* glassy Y0.42Si0.35Al0.23O1.68: ML-r2SCAN (remark: a learned potential made the glass) static relative permittivity 10.7
* glassy silicon boron oxynitride (Si0.78B0.22O0.756N0.756): ML-r2SCAN (remark: a learned potential made the glass) static relative permittivity 5.63
* amorphous Zn73C14In13 oxide: ML-r2SCAN (remark: a learned potential made the glass) static relative permittivity 12.5
* amorphous Sn78Nb15Ga7 oxide: ML-r2SCAN (remark: a learned potential made the glass) static relative permittivity 15.3